Machine-learning estimates for possibly hypothetical materials (not simulated directly)

Ca<sub>3</sub>InB<sub>3</sub>O<sub>9</sub> [R-3, No. 148] / ML-r2SCAN with spin–orbit coupling / spin-splitting strength α in the conduction band 0.0000 eV Å
Mg3AlGe12Pt8Rh8 [I4/mmm] / ML-DFT (r2SCAN) / cohesive energy (E<sub>coh</sub>) 5.11 eV atom⁻¹